Formula; Space group; System; Method; Remark; Result
amorphous SiO2/HfO2 with an oxide layer of Ti; -; -; ML-DFT (r2SCAN); "a learned potential made the glass; this method failed a lab check; the HfO2 is largely crystalline"; threshold shift -0.090 V
MgIn2O4; No. 227; Mg vacancy hopping, ion charge: 2, path: the easiest; ML-r²SCAN on a learned potential's paths; -; migration barrier 1.66 eV
AlAs0.8125Sb0.1875/In0.875Ga0.125As0.5625P0.4375 on In0.5625Al0.4375As(001); -; -; ML-HSE06 + SOC; this method failed a lab check; electron barrier from the first layer into the second -0.63 eV
Nd2O3 (0001)/YCuS2 (100) heterojunction, fit 2; -; -; ML-r²SCAN+rVV10 with HSE06 band edges; 4f levels left out; valence offset (film less substrate) -1.76 eV
Ba2PdCl6; No. 14; -; ML-r²SCAN+rVV10; -; mean electron mass 10.0 m_e
Al4C3 (0001)/MgB4 (100) heterojunction; -; -; ML-r²SCAN+rVV10 with HSE06 band edges; -; valence offset (film less substrate) -1.94 eV
Na2CuAsSe2S2; No. 5; -; ML-r²SCAN+rVV10; -; energy of formation -0.63 eV/atom
non-crystalline Ta0.72P0.28; -; -; ML-DFT (r2SCAN); "a learned potential made the glass; the modulus is about 15% above a fully relaxed glass's"; Young's modulus 197 GPa
MoWO6; No. 2; O monovacancy, defect formation energy minimized over growth conditions; ML-r²SCAN with HSE06 band edges; further charges may be stable; formation energy with Fermi level in mid gap -1.09 eV
Na4SiO4; No. 2; -; ML-DFT (r2SCAN); without LO-TO splitting; top optical phonon 918 cm-1
Ge2B2O7; No. 12; (101) face; ML-DFT (r2SCAN); -; surface energy 0.58 J/m2
Pd3Tl2; P6122; (11-20) surface; ML-DFT (r2SCAN); -; work function 4.19 eV
Sc4Cr5P5; Cmcm; -; ML-DFT (r2SCAN); -; shear modulus 83 GPa
IF4; No. 15; -; ML-r²SCAN+U; -; energy of formation -1.48 eV/atom
Zr6SbAl2; No. 189; -; ML-DFT (r2SCAN); -; bulk modulus 109 GPa
MgCdGeTe4; No. 82; -; ML-DFT (r2SCAN); -; electronic permittivity by r2SCAN 8.2